Estimates for ideal, clean interfaces

According to surrogate r2SCAN+rVV10, a hexagonal Ru2B3(10-11)/hexagonal TiB2(0001) stack has an ideal work of separation (W_sep) of 6.04 J/m².

At the surrogate r2SCAN+rVV10 level, P4/mmm TiAl(001) on P6/mmm TaB2(10-11) shows an ideal work of separation (W_sep) of 4.76 J/m².

According to surrogate r2SCAN+rVV10, a hexagonal C(0001)/hexagonal Cd(10-11) stack has an ideal work of separation (W_sep) of 0.3 J/m².

At the surrogate r2SCAN+rVV10 level, a cubic Cr(110)/cubic ZnTe(111)B stack (remark: this method failed a lab check: work of separation) shows an ideal work of separation (W_sep) of 1.73 J/m².